These calculated values have been blurred a little, so none is exact.

The interfacial work of separation obtained with approximate r2SCAN+rVV10 for the fluorite-structured CaF2(111)/Co(0001) interface (remark: this method failed a lab check: a work of adhesion's change between two substrates) is about 0.7 J/m2.
Turning to a film of orthorhombic YF3(010) on tetragonal Ca4Sb2O(001), the approximate r2SCAN+rVV10 interfacial work of separation amounts to 0.6 J/m2.
Approximate r2SCAN+rVV10 predicts the interfacial work of separation for a film of orthorhombic SrV2O6(001) on cubic AlAs(110) to be 0.2 J/m2.
For a film of cubic CuBr(100) on orthorhombic SrBi2Ta2O9(100), the approximate r2SCAN+rVV10 interfacial work of separation is 0.69 J/m2.
What does approximate r2SCAN+rVV10 give for the interfacial work of separation of a film of cubic TaC(100) on cubic Ar(111) (remark: this method failed a lab check: work of separation)? 0.5 J/m2.
Note on a film of MAX-phase Ti2AlN(0001) on bcc W(111): interfacial work of separation with approximate r2SCAN+rVV10 is 4.79 J/m2.
In approximate r2SCAN+rVV10, the interfacial work of separation associated with a film of hexagonal La(0001) on cubic Cu3Au(100) is 2.80 J/m2.
